Machine-learning estimates, not calculations

With ML-estimated HSE06, we obtain for the C interstitial carrying total charge 0 in Si2N2O (orthorhombic) a migration barrier of 1.25 eV. Calculations on the first-neighbour pair formed by F occupying one P site and substitutional O on the P site in zinc-blende InP in F-43m with ML-estimated HSE06 (remark: shallow levels aren't counted) yield a ε(+2/+1) − E_V of 0.58 eV. Calculations on La on W's site next to interstitial H in 2H-WSe2 with ML-predicted HSE06 yield a stabilization energy of the pair in La_W(-1) + H_i(+1) → La_W–H_i(0) of 0.86 eV. Calculations on a complex of a N interstitial and a Ni_i interstitial in wurtzite AlN in P63mc with estimated HSE06 yield a pair binding energy at total charge -1 of 1.05 eV.